Estimated by a model fitted to DFT

{"compound": "Imm2 Cu2SnTe3(010)/Fm-3m hafnium carbide (100)", "method": "surrogate r²SCAN+rVV10", "interface separation energy [J m⁻²]": 0.9}